# Approximate values from a learned model for possibly hypothetical materials

Sn28H22N2Nd2O18 (P-1) by ML-r2SCAN+rVV10 → ΔEf -0.84 eV atom⁻¹